Surrogate-model predictions

Task: estimate the estimated HSE06 result for Al on Hf's site next to B on Hf's site in polar orthorhombic HfO2.
Answer: binding energy in the neutral charge state 1.25 eV